Surrogate-model predictions

Cu2GeTe3 (101) [Imm2] deposited on PdTe (0001) [P63/mmc] by ML-r²SCAN+rVV10 -> work of separation (WoS) 1.22 J/m^2